Approximate values from a learned model for possibly hypothetical materials (not first-principles results).

Q: What does ML-HSE06 give for melt-quenched amorphous Y₂O₃-SiO₂-Sc₂O₃ (molar ratio 34.8:55.1:10.1) (remark: a learned potential made the glass)?
A: The predicted gap with tail states is 5.59 eV.

Q: What does ML-r2SCAN+D3 give for melt-quenched amorphous Te₇₄Sb₁₇Si₉ (remark: a learned potential made the glass)?
A: The predicted gap without tail states is 0.97 eV.

Task: estimate the ML-HSE06 result for melt-quenched amorphous SiO₂-Al₂O₃-TiO₂ (molar ratio 66.7:17:16.4) (remark: a learned potential made the glass).
Answer: predicted gap with tail states 4.49 eV

Q: What does ML-HSE06 give for amorphous As95Al5 oxide (remark: a learned potential made the glass)?
A: The predicted gap with tail states is 4.38 eV.

Q: What does ML-r2SCAN give for melt-quenched amorphous Y₀.₄₈Ge₀.₂₈Sc₀.₂₄O₁.₁₃N₀.₃₄ (remark: a learned potential made the glass)?
A: The predicted gap with tail states is 3.17 eV.

Q: What does ML-HSE06 give for amorphous Si67Y33 oxynitride with 30% N (remark: a learned potential made the glass)?
A: The predicted gap with tail states is 4.57 eV.

Q: What does ML-r2SCAN give for amorphous Al52Si48 oxynitride with 33% N (remark: a learned potential made the glass)?
A: The predicted gap with tail states is 3.46 eV.

Q: What does ML-r2SCAN+D3 give for amorphous Ga23Si16Sb13S32Te16 (remark: a learned potential made the glass)?
A: The predicted gap without tail states is 1.56 eV.

Task: estimate the ML-r2SCAN result for melt-quenched amorphous TiO₂-Al₂O₃-Sc₂O₃-SiO₂ (molar ratio 53.1:23.8:16.1:7) (remark: a learned potential made the glass).
Answer: predicted gap with tail states 3.15 eV

Q: What does ML-HSE06 give for amorphous Se62Al21Mg17 oxynitride with 11% N (remark: a learned potential made the glass)?
A: The predicted gap with tail states is 4.05 eV.

Q: What does ML-r2SCAN+D3 give for melt-quenched amorphous Se₄₄S₂₆As₁₇Si₁₃ (remark: a learned potential made the glass)?
A: The predicted gap without tail states is 2.05 eV.

Task: estimate the ML-r2SCAN result for amorphous Al66Si25Ti9 oxynitride with 37% N (remark: a learned potential made the glass).
Answer: predicted gap with tail states 2.23 eV

Q: What does ML-r2SCAN give for amorphous Ge83O17 oxide (remark: a learned potential made the glass)?
A: The predicted gap with tail states is 3.90 eV.

Task: estimate the ML-HSE06 result for melt-quenched amorphous Se₅₆As₃₃Si₁₁ (remark: a learned potential made the glass).
Answer: predicted gap without tail states 2.39 eV

Task: estimate the ML-r2SCAN result for melt-quenched amorphous Sr₀.₆₂Si₀.₃₈O₀.₈₉N₀.₃₃ (remark: a learned potential made the glass).
Answer: predicted gap with tail states 2.50 eV

Task: estimate the ML-r2SCAN result for melt-quenched amorphous Al₂O₃-SiO₂-La₂O₃ (molar ratio 35.3:49.6:15) (remark: a learned potential made the glass).
Answer: predicted gap with tail states 4.30 eV